Learned estimates of DFT results for materials that may not exist.

ML-r2SCAN meta-GGA run on HfSi/a-Al₂O₃, interfacial oxygen 2 nm⁻² (remark: a learned potential made the glass; this method failed a lab check) finished: effective workfunction Φ_eff = 3.97 eV
ML-r2SCAN+rVV10 run on Rb₂ThI₂Cl₄ [I4/mmm, tetragonal] finished: formation energy = -2.21 eV per atom
ML-HSE06+D3 run on Hg₂(VF₄)F₃ [R3̄, rhombohedral] finished: formation energy = -2.16 eV per atom
ML-r2SCAN with HSE06 band edges run on RhBi₂/H-terminated diamond(001) stack (remark: this method failed a lab check) finished: n-type Schottky barrier = 4.91 eV
ML-r2SCAN meta-GGA run on BaAu₃In (100) surface [Cmcm, orthorhombic] finished: work function φ = 3.51 eV
ML-HSE06 hybrid DFT run on SiLaOx glass (Si:La = 61:39) (remark: a learned potential made the glass) finished: predicted band gap including tail states = 5.80 eV
ML-r2SCAN+rVV10 run on Nb–As–Te glass (42 at.% Nb, 33 at.% As and 25 at.% Te) (remark: a learned potential made the glass) finished: density (d) = 6.42 g/cm³
ML-r2SCAN+U run on C₄H₈CrO₅ (110) surface [C2/c, monoclinic] finished: specific surface energy = 0.17 J/m2
ML-r2SCAN+rVV10 with HSE06 band edges run on TaRuSb(110) contacted by FePd(001), fit 2 (remark: this method failed a lab check) finished: n-type Schottky barrier = 0.51 eV
ML-GGA-PBEsol run on HfNb₂C₂ [Immm, orthorhombic] finished: intrinsic resistivity at 300 K = 14.7 μΩ-cm
ML-r2SCAN+U and HSE06 run on La₂Th₄TaNbO₁₆ [P1̄, triclinic] finished: static dielectric constant κ = 24.3
an ML model of the study of a defect (r2SCAN, against HSE06's band edges, with one trapped carrier's self-interaction removed) run on Cs₂CoCrS₄ [Fddd, orthorhombic], lanthanum substituting for cesium (remark: further charges may be stable) finished: defect formation energy at mid-gap under the most favorable growth conditions = 1.77 eV